FeV(PO4)2F2 [P-1] by ML-HSE06 => refractive index 2.04
silver zinc tin oxide Ag₂ZnSnO₄ [I4̄] by ML-r2SCAN and r2SCAN+rVV10 => refractive index 2.45
Ti3Mn3(TeO6)(PO4)2 [P321] by ML-r2SCAN+U and HSE06 => refractive index 1.95
CuSbGeBr₄ [I4̄] by ML-HSE06 => refractive index 2.33
BaMoTeO₅F₂ [P2₁/c] by ML-r2SCAN => refractive index 1.93
titanium platinum oxide TiPtO₄ [Pbcn] by ML-r2SCAN => refractive index 3.00
ZrPo₃O₈ [Ia3̄] by ML-HSEsol, of the electrons alone, at long wavelengths => refractive index 2.33
SnSeS [P2₁/c] by ML-r2SCAN and r2SCAN+rVV10 => refractive index 2.46
thallium zirconium tin telluride Tl₂ZrSnTe₄ [I4̄2m] by ML-PBEsol+U, on the structure from r2SCAN+rVV10, of the electrons alone, at long wavelengths => refractive index 4.00
Ac₆Ag₂Sn₂Se₇S₇ [C2/m] by ML-r2SCAN and r2SCAN+rVV10 => refractive index 2.62
magnesium bismuth zirconium oxide MgBi₂ZrO₆ [P2₁2₁2] by ML-r2SCAN => refractive index 2.29
Mn₂TlSb₂P₃S₁₀ [P3] by ML-HSE06 => refractive index 2.51
copper ruthenium fluoride CuRuF₆ [R3̄] by ML-r2SCAN+U and HSE06 => refractive index 1.83
Sr₂CaNb₂S₂O₁₂ [P4̄] by ML-r2SCAN => refractive index 1.94
lanthanum zirconium oxide La₄Zr₃O₁₂ [P1] by ML-HSE06 => refractive index 2.04
calcium manganese selenide CaMnSe₂ [P3̄m1] by ML-r2SCAN and r2SCAN+rVV10 => refractive index 2.56
potassium magnesium chloride K₂MgCl₄ [Cmmm] by ML-r2SCAN => refractive index 1.534
gallium hafnium oxide Ga₂HfO₅ [Cmc2₁] by ML-HSE06 => refractive index 1.88
Nd₂GeO₅ [P2₁/c] by ML-r2SCAN => refractive index 1.95
TiGe₃O₈ [Ia3̄] by ML-HSE06, of the electrons alone, at long wavelengths => refractive index 2.09
zinc indium niobium oxide Zn₂InNbO₆ [P1̄] by ML-r2SCAN => refractive index 2.17
HgCu(CO₃)F₂ [Pbcm] by ML-r2SCAN and HSE06 => refractive index 1.73
Ra₃CdSi₂O₈ [Fdd2] by ML-r2SCAN => refractive index 1.82
SrMnOF [P4/nmm] by ML-HSE06 => refractive index 1.95
Tl₂PbZn(NO₂)₆ [Fmmm] by ML-r2SCAN and HSE06 => refractive index 1.83
SrFeSbF₃ [Pm] by ML-HSE06 => refractive index 2.47
(HXe)(BO) [R3m] by ML-r2SCAN => refractive index 1.80
lanthanum yttrium gallium oxide La₃Y₂₁Ga₈O₄₈ [Cmc2₁] by ML-HSE06 => refractive index 1.91
tantalum ruthenium arsenide TaRuAs [F4̄3m] by ML-HSE06 => refractive index 4.05
Pb2TeI2 [P-3m1] by ML-HSEsol, of the electrons alone, at long wavelengths => refractive index 2.95
SmMgPO [R3̄m] by ML-r2SCAN => refractive index 2.57
Sr₃SiRh₄O₇ [P2₁] by ML-r2SCAN and r2SCAN+rVV10 => refractive index 3.24